Estimates, from a fitted model

# ML-estimated Debye θ [K]; ML-estimated formation enthalpy [eV/atom]; ML-estimated volume modulus [GPa]
ZnSb2: 233 -0.12 45
NbTaMnVNd: 244 -0.03 120
Fe₁.₀₁₂Si₁.₈₁Au₀.₁₉: 555 -0.28 170
DyPtRh: 255 -0.91 170
Ag₀.₅₃Te₀.₄₇: 140 -0.10 35
NiLuP₂: 375 -1.05 130
AlZn₂: 352 -0.07 80
TmIrAl3: 331 -0.81 120